Estimates for ideal, clean interfaces

P63/mmc PdTe(10-10) on Fm-3m Mg2Sn(111) | estimated r²SCAN+rVV10 (remark: this method failed a lab check: work of separation) | work of interfacial separation 0.83 J m⁻²
Cd(0001) on Ta2Si(101) (CuAl2 structure) | estimated r²SCAN+rVV10 (remark: this method has passed no lab check, and failed one on pairs that react) | work of separation (WoS) 2.06 J m⁻²
hexagonal Pt2B (0001) with a trigonal Ti3O (10-10) overlayer | estimated r²SCAN+rVV10 | work of interfacial separation 4.3 J m⁻²
R3m InSe(0001) on Fm-3m K2PdCl6(111) | estimated r²SCAN+rVV10 | work of interfacial separation 0.24 J m⁻²
Cmmm Ta5B6(010) on R-3m BaSiF6(10-10) | estimated r²SCAN+rVV10 (remark: this method failed a lab check: work of separation) | work of interfacial separation 0.45 J m⁻²
orthorhombic RuB2 (110) with a hexagonal Ta3AlC2 (0001) overlayer | estimated r²SCAN+rVV10 | work of interfacial separation 5.64 J m⁻²
hexagonal Ti2AlN (0001) with a cubic PtIn2 (111) overlayer | estimated r²SCAN+rVV10 | work of interfacial separation 3.13 J m⁻²
hexagonal Sc2O2S (0001) with a rhombohedral LiPb (10-11) overlayer | estimated r²SCAN+rVV10 (remark: this method failed a lab check: work of separation) | work of interfacial separation 0.84 J m⁻²
Ca (111)–Ti2N (110) interface | estimated r²SCAN+rVV10 (remark: this method has passed no lab check, and failed one on pairs that react) | work of separation (WoS) 1.87 J m⁻²
tetragonal Ta5Si3 (101) with a hexagonal Ti3Se4 (10-10) overlayer | estimated r²SCAN+rVV10 | work of interfacial separation 2.33 J m⁻²
P4/mmm CoPt(101) on P63/mmc Os(10-10) | estimated r²SCAN+rVV10 | work of interfacial separation 4.41 J m⁻²
cubic Ca3SnO (110) with a hexagonal Hf5Si3 (10-10) overlayer | estimated r²SCAN+rVV10 (remark: this method failed a lab check: work of separation) | work of interfacial separation 1.25 J m⁻²